Task: estimate the ML-DFT-r2SCAN result for Sr3CaIrO6 (R-3c).
Answer: pressure derivative of the band gap -10 meV/GPa

Task: estimate the ML-r²SCAN+rVV10 result for BaSrCdAs2 (Cc).
Answer: pressure derivative of the band gap 43 meV/GPa

Q: What does ML-r²SCAN+rVV10 give for Zn3P2S8 (P-4n2)?
A: The pressure derivative of the band gap is -55 meV/GPa.

Q: What does ML-DFT-r2SCAN give for MgVCdBiH2O6 (R-3)?
A: The pressure derivative of the band gap is -33 meV/GPa.

Q: What does ML-r²SCAN+U give for K7Ba5Cu7Se6O6 (I-4)?
A: The pressure derivative of the band gap is 62 meV/GPa.

Q: What does ML-r²SCAN+rVV10 give for P2O5 (P6_3/mmc)?
A: The pressure derivative of the band gap is 48 meV/GPa.

Q: What does ML-DFT-r2SCAN give for Li3PSe4 (Pmn21)?
A: The pressure derivative of the band gap is -24 meV/GPa.

Task: estimate the ML-DFT-r2SCAN result for V4Ir5Bi5 (I-4).
Answer: pressure derivative of the band gap 12 meV/GPa

Q: What does ML-DFT-r2SCAN give for BaAl2CO6 (Cc)?
A: The pressure derivative of the band gap is 59 meV/GPa.

Q: What does ML-r²SCAN+U give for InCrO3 (R3c)?
A: The pressure derivative of the band gap is 11 meV/GPa.

Task: estimate the ML-DFT-r2SCAN result for CaMg2ScIn4AuS11 (P2_1/m).
Answer: pressure derivative of the band gap 27 meV/GPa

Q: What does ML-DFT-r2SCAN give for Dy2AlBi5At2O11 (P4/mmm) (remark: 4f levels left out)?
A: The pressure derivative of the band gap is 54 meV/GPa.

Task: estimate the ML-r²SCAN+U result for Ca5Mn4O10 (C222).
Answer: pressure derivative of the band gap -2 meV/GPa

Q: What does ML-DFT-r2SCAN give for BaBe3Sn4O12 (Im-3)?
A: The pressure derivative of the band gap is 54 meV/GPa.

Q: What does ML-DFT-r2SCAN give for Ca8Y3Ti2Nb3O24 (P2_1/c)?
A: The pressure derivative of the band gap is 8 meV/GPa.

Q: What does ML-DFT-r2SCAN give for CaNa2F4 (Cmmm)?
A: The pressure derivative of the band gap is 81 meV/GPa.

Task: estimate the ML-r²SCAN+U result for Sr2MoSnO6 (C2/m).
Answer: pressure derivative of the band gap 0 meV/GPa

Task: estimate the ML-DFT-r2SCAN result for Ca2Ga2Te5 (Ima2).
Answer: pressure derivative of the band gap 26 meV/GPa

Task: estimate the ML-r²SCAN+rVV10 result for C10H15PO (P2_1).
Answer: pressure derivative of the band gap -87 meV/GPa

Q: What does ML-r²SCAN+rVV10 give for C19H24V4O2 (P1)?
A: The pressure derivative of the band gap is -22 meV/GPa.

Task: estimate the ML-r²SCAN+U result for Sm2AlCrO6 (P2_1/c) (remark: 4f levels left out).
Answer: pressure derivative of the band gap 6 meV/GPa

Q: What does ML-DFT-r2SCAN give for Sr2CaBe2Ag2P4 (P-1)?
A: The pressure derivative of the band gap is -23 meV/GPa.

Task: estimate the ML-r²SCAN+rVV10 result for Sn2SiSe4 (P2_1/c).
Answer: pressure derivative of the band gap -185 meV/GPa

Task: estimate the ML-DFT-r2SCAN result for Ba7W4O19 (C2/m).
Answer: pressure derivative of the band gap 5 meV/GPa

Q: What does ML-DFT-r2SCAN give for Bi(TeO3)Cl (P2_12_12_1)?
A: The pressure derivative of the band gap is -50 meV/GPa.

Task: estimate the ML-r²SCAN+U result for FeNiIrF8 (P2).
Answer: pressure derivative of the band gap 1 meV/GPa

Q: What does ML-DFT-r2SCAN give for CaAl4Ti2O10(OH)2 (Cc)?
A: The pressure derivative of the band gap is 8 meV/GPa.

Q: What does ML-DFT-r2SCAN give for BaRa3Hf3ZrO12 (Pbam)?
A: The pressure derivative of the band gap is 14 meV/GPa.

Task: estimate the ML-r²SCAN+U result for Fe8Ti3O18 (Cm).
Answer: pressure derivative of the band gap -7 meV/GPa

Q: What does ML-r²SCAN+rVV10 give for La3InSe6 (Cmc2_1)?
A: The pressure derivative of the band gap is -26 meV/GPa.

Q: What does ML-r²SCAN+U give for Ba2NiS3O12 (R-3)?
A: The pressure derivative of the band gap is 25 meV/GPa.

Task: estimate the ML-r²SCAN+rVV10 result for C14H12GaN4O2 (C2/c).
Answer: pressure derivative of the band gap -75 meV/GPa